## GaZn2Mn2Si (110) surface (I4mm)
ML-DFT-r2SCAN results
specific surface energy: 1.12 J m-2

## AgYO2 (P6_3/mmc)
ML-DFT-r2SCAN results
average linear thermal expansivity at room temperature: 3.5 10⁻⁶/K

## hexagonal WC(10-11)/tetragonal CaMoO4(101) stack
ML-r2SCAN+rVV10 results
remark: this method failed a lab check
work of separation: 1.64 J m-2

## ZrCo3Si2 (C2/m), (20-1) surface
ML-RPBE results
RPBE-calculated adsorption energy E_ads for OH: -1.29 eV